Surrogate-model predictions

Task: estimate the surrogate HSE06 result for a single Sc atom replacing Hf next to N at an interstitial site in monoclinic HfO2 (remark: shallow levels aren't counted).
Answer: CBM-referenced depth of ε(0/-2) 2.79 eV

Task: estimate the ML-predicted HSE06 result for the nearest-neighbour pair of the K_i defect and C on the O sublattice in monoclinic ZrO2 in P21/c.
Answer: charge-conserving binding energy for C_O(0) + K_i(+1) → C_O–K_i(+1) 0.39 eV

Task: estimate the surrogate HSE06 result for a complex of one Pt atom in place of a host Si atom and Cl occupying one C site at nearest-neighbour separation in 4H-SiC.
Answer: binding energy of the neutral pair 4.51 eV

Q: What does ML-estimated HSE06 give for interstitial Co next to interstitial O in c-In2O3?
A: The binding energy (positive if they attract) (Co_i(+1) + O_i(0) + e⁻ → Co_i–O_i(0)) is 1.71 eV.

Q: What does estimated HSE06 give for a complex of a Sc_Ga substitution and a nickel interstitial in wurtzite GaN in P63mc (remark: shallow levels aren't counted)?
A: The E_C − ε(+2/+1) is 2.36 eV.

Task: estimate the ML-HSE06 result for the first-neighbour pair formed by one Fe atom in an interstitial position and an extra N atom between lattice sites in silicon.
Answer: binding energy (positive if they attract) (Fe_i(+1) + N_i(0) → Fe_i–N_i(+1)) 1.27 eV

Task: estimate the ML-predicted HSE06 result for Ge substituting for W next to substitutional Sn on the W sublattice in 2H-WSe2 in P63/mmc.
Answer: pair binding energy at total charge -3 -0.7 eV

Q: What does estimated HSE06 give for the Cr interstitial and the Ti-on-Zn substitution on neighbouring sites in crystalline InGaZnO4, with Ga and Zn ordered in rows (remark: shallow levels aren't counted)?
A: The +3/+2 thermodynamic level (from VBM) is 1.88 eV.

Task: estimate the ML-HSE06 result for the nearest-neighbour configuration of the Zr_Al substitutional defect and one Ni atom in place of a host Al atom in corundum (Al2O3).
Answer: E_B (neutral) 4.75 eV

Q: What does ML-r2SCAN give for Bi_Ir + V_Ir complex in Ir (fcc)?
A: The hopping barrier for long-range diffusion is 2.65 eV.

Task: estimate the ML-HSE06 result for Au on C's site next to B on C's site in C in Fd-3m (remark: shallow levels aren't counted).
Answer: charge transition level (-2/-3) below the conduction band minimum 0.1 eV

Q: What does ML-predicted HSE06 give for the Ca_Sn-H_i pair in rutile SnO2?
A: The binding energy (positive if they attract) (Ca_Sn(-2) + H_i(+1) → Ca_Sn–H_i(-1)) is 1.4 eV.

Q: What does ML-predicted HSE06 give for the nearest-neighbour configuration of Si substituting for B and one Sc atom in place of a host B atom in zinc-blende BN?
A: The charge-conserving binding energy for Sc_B(0) + Si_B(-1) → Sc_B–Si_B(-1) is 0.92 eV.

Task: estimate the ML-estimated HSE06 result for Mg on Ca's site next to interstitial H in CaF2 in Fm-3m (remark: shallow levels aren't counted).
Answer: +1/-1 transition level relative to the CBM (downward) 3.4 eV

Q: What does ML-HSE06 give for a complex of Hf substituting for Ga and substitutional La on the Ga sublattice in monoclinic Ga2O3 (remark: shallow levels aren't counted)?
A: The ε(+2/+1) above the valence band maximum is 0.32 eV.